These calculated values have been blurred a little, so none is exact.

The approximate DFT-HSE06 prediction for the E_b (As_Ga^0 + O_As^+ ⇌ (As_Ga–O_As)^+, > 0 is attractive) of As on Ga's site next to O on As's site in zinc-blende GaAs (F-43m) is about 2.26 eV.
Evaluating the E_b (Li_Mg^- + Li_Mg^0 ⇌ (Li_Mg–Li_Mg)^-, > 0 is attractive) for a complex of a Li-on-Mg substitution and a Li-on-Mg substitution (LiMg–LiMg) in magnesium oxide (MgO) with approximate DFT-HSE06 gives 0.36 eV.
This section concerns a complex of a Si antisite on the N site and a P-on-Si substitution (SiN–PSi) in β-N4Si3 (remark: P_Si–Si_N(-2) can rearrange into a lower defect; P_Si–Si_N can rearrange into a lower defect), whose E_b (P_Si^- + Si_N^- ⇌ (P_Si–Si_N)^2-, > 0 is attractive) in approximate DFT-r2SCAN is 3.45 eV.
Checked the approximate PBE0 E_b (Si_Hf^- + V_O^0 ⇌ (Si_Hf–V_O)^-, > 0 is attractive) for a complex of a vacancy on the O sublattice and a Si-on-Hf substitution (VO–SiHf) in polar orthorhombic HfO2 (Pca21, no. 29) and got 0.73 eV.
The E_b (Fermi level at the host's own trapped hole's level, > 0 is attractive) that approximate DFT-HSE06 assigns to Hf on In's site next to interstitial F in bixbyite In2O3 (Ia-3) (remark: Hf_In–F_i can rearrange into a lower defect; F_i(+1) can rearrange into a lower defect; F_i can rearrange into a lower defect) is 0.42 eV.
Checked the approximate PBE0 E_b (Al_Zr^- + C_O^3+ ⇌ (Al_Zr–C_O)^2+, > 0 is attractive) for a complex of a C-on-O substitution and an Al-on-Zr substitution (CO–AlZr) in monoclinic O2Zr (P21/c, no. 14) and got 2.82 eV.
[approximate PBE0] The E_b (Hf_In^+ + F_i^- ⇌ (Hf_In–F_i)^0, > 0 is attractive) for a complex of an interstitial F atom and a Hf-on-In substitution (F_i–Hf_In) in bixbyite In2O3 (remark: Hf_In–F_i can rearrange into a lower defect; F_i can rearrange into a lower defect) is 0.57 eV.
